Estimates from a network trained on simulations (not first-principles results).

crystal & symmetry & case & theory & result \\
\hline
Pd & P63/mmc & neutral Pd vacancy, Pd-rich & ML-DFT (r2SCAN) & E$_{f}$ 1.0 eV \\
TaRu4Al3 & Im-3m & (211) surface & an ML model of the study of adsorption in HSE06 (starting from r2SCAN's structures) & adsorption energy E$_{ads}$ of F at the HSE06 level -1.4 eV \\